ML-r2SCAN+rVV10 gives a tantalum diselenide contact to 1L germanium monosulfide an unrelaxed work of adhesion of 0.3 J m-2.
ML-DFT-r2SCAN gives ScAl$_{2}$GeN$_{4}$ in C2 a static ε$_{r}$ of 14.
ML-r2SCAN+rVV10 with HSE06 band edges gives the rhombohedral KTbS$_{2}$ (0001)/tetragonal copper gallium sulfide (110) interface (remark: 4f levels left out) a VBO (KTbS$_{2}$ − CuGaS$_{2}$) of 1.7 eV.
an ML model of the study of adsorption in HSE06 (starting from r2SCAN's structures) gives the (1$\bar{1}$0) face of YTaN$_{2}$ in P$\bar{1}$ a ΔE_O* (HSE06) of -1.8 eV.
ML-HSE06 with spin–orbit coupling predicts that the interface of Si$_{0.1875}$Sb$_{0.8125}$ with Si$_{0.71875}$Ge$_{0.15625}$Sn$_{0.125}$, strained to Si$_{0.75}$Ge$_{0.25}$ (001) (remark: this method failed a lab check) has a CBO (Si$_{0.71875}$Ge$_{0.15625}$Sn$_{0.125}$ − Si$_{0.1875}$Sb$_{0.8125}$) of -0.1 eV.
ML-DFT-r2SCAN predicts that Rb$_{2}$Sb$_{2}$AuOF$_{11}$ in P$\bar{1}$ has an electron effective mass m* of 1.1 m_0.
ML-r2SCAN+U+rVV10 gives Cs6ThCr4CoCl24 in Fmmm an electron effective mass m* of 12 m_0.
ML-r2SCAN+rVV10 gives melt-quenched amorphous Ge$_{11}$S$_{89}$ (remark: a learned potential made the glass) a material density of 2.2 g cm⁻³.